# Output of a DFT surrogate for real and hypothetical materials (not simulated directly)

ML-r2SCAN predicts that a-SiO2/a-HfO2 (oxide layer: 75% Ga + 25% Zr) (remark: a learned potential made the glass; this method failed a lab check; the HfO2 is largely crystalline) has a ΔVth of 0.078 V.
ML-r2SCAN predicts that a-SiO2/a-HfO2 (oxide layer: 75% P + 25% Y) (remark: a learned potential made the glass; this method failed a lab check; the HfO2 is largely crystalline) has a ΔVth of -0.414 V.
ML-r2SCAN gives amorphous SiO2/HfO2 with an oxide layer of 75% U and 25% Dy (remark: a learned potential made the glass; this method failed a lab check; the HfO2 is largely crystalline) a ΔVth of -0.186 V.
ML-r2SCAN gives a-SiO2/a-HfO2 (oxide layer: 50% Ta + 50% Sr) (remark: a learned potential made the glass; this method failed a lab check; the HfO2 is largely crystalline) a ΔVth of -0.656 V.
ML-r2SCAN gives a-SiO2/a-HfO2 (oxide layer: 75% Lu + 25% In) (remark: a learned potential made the glass; this method failed a lab check; the HfO2 is largely crystalline) a ΔVth of -0.193 V.
ML-r2SCAN gives a-SiO2/a-HfO2 (oxide layer: 75% B + 25% Sm) (remark: a learned potential made the glass; this method failed a lab check; the HfO2 is largely crystalline) a ΔVth of -0.273 V.
ML-r2SCAN gives amorphous SiO2/HfO2 with an oxide layer of 75% Zr and 25% Ti (remark: a learned potential made the glass; this method failed a lab check; the HfO2 is largely crystalline) a ΔVth of -0.063 V.
ML-r2SCAN gives a-SiO2/a-HfO2 (oxide layer: 75% Ce + 25% Ra) (remark: a learned potential made the glass; this method failed a lab check; the HfO2 is largely crystalline) a ΔVth of -0.630 V.